Estimates, from a fitted model

Columns: ML-estimated bandgap [eV]; ML-estimated modulus of compression [GPa]; ML-estimated characteristic Debye temperature [K]; ML-estimated relative permittivity
Cs4Ag3Bi9S17, 1.03, 37, 180, 53
K3ScCu3Te3S3, 0.88, 35, 200, 12.7
Hg0.53Cd0.47Te (#216), 0.35, 39, 140, 15.4
Cs4Sn3HgI12, 1.29, 13, 110, 19.4
BSeCl, 3.15, 11, 160, 4.48
Fe2GeS4, 1.01, 68, 340, 14.1
GePS4, 3.06, 16, 220, 7.6
SmSbTe3, 0.29, 42, 180, 47.9
K2WF6, 2.48, 30, 260, 6.8
Fe2Ni3O6, 2.06, 180, 520, 13.0
Mg2AgIn0.75Bi0.25Se4, 1.71, 47, 200, 10.2
MgTiSe3, 0.69, 54, 260, 31.8
Pt0.98Tl0.02As2, 0.54, 210, 360, 28.1
Cs2Ga2SiS6, 3.73, 20, 200, 7.7
Cs2NaInBr6, 3.53, 18, 150, 7.5
CsSc(SO3)2, 5.46, 31, 300, 7.8